Crystal  Method  Remark  Density [g/cm³]
amorphous Zr61Co39  ML-r2SCAN meta-GGA  a learned potential made the glass  7.31
amorphous (MgO)0.837(Ta2O5)0.07(Al2O3)0.064(Nb2O5)0.029  ML-r2SCAN+rVV10  a learned potential made the glass  4.23
amorphous Ge45As16Se39  ML-r2SCAN+rVV10  a learned potential made the glass  4.79
amorphous Ni70Zr23Cu7  ML-r2SCAN meta-GGA  a learned potential made the glass  8.43
amorphous Ni48Ti30Ca17P5  ML-r2SCAN meta-GGA  a learned potential made the glass  5.21
amorphous (In2O3)0.698(Ga2O3)0.189(SnO2)0.113  ML-r2SCAN+rVV10  a learned potential made the glass  6.60
amorphous Ta50Al22S28  ML-r2SCAN+rVV10  a learned potential made the glass  10.34
amorphous Hf39Al35Nb13Pb13 oxide  ML-r2SCAN+rVV10  a learned potential made the glass  6.83
amorphous Ni58Si42  ML-r2SCAN meta-GGA  a learned potential made the glass  6.69
amorphous Ge38Te53Se9  ML-r2SCAN+rVV10  a learned potential made the glass  5.30
amorphous Sb9P50Se41  ML-r2SCAN+rVV10  a learned potential made the glass  3.76
amorphous (SnO2)0.5(B2O3)0.111(ZrO2)0.222(SiO2)0.167  ML-r2SCAN+rVV10  a learned potential made the glass  4.98
amorphous Y0.67B0.26Nb0.07O0.737N0.556  ML-r2SCAN+rVV10  a learned potential made the glass  4.73
amorphous Mg52Ta28W20  ML-r2SCAN meta-GGA  a learned potential made the glass  8.43
amorphous Ga51Sn24In13Si12 oxide  ML-r2SCAN+rVV10  a learned potential made the glass  5.49
amorphous Al0.51Hf0.39Si0.05Zr0.05O1.004N0.494  ML-r2SCAN+rVV10  a learned potential made the glass  6.32